Estimates for ideal, clean interfaces

1. Cr(110) on B-ended Ta2B(001) (CuAl2 structure): ML-estimated r2SCAN+rVV10 (remark: this method has passed no lab check, and failed one on pairs that react) ideal work of separation (W_sep) 4.8 J/m²
2. Cu2SnS3(010) on Ga2Se3(010): ML-estimated r2SCAN+rVV10 separation work 1.1 J/m²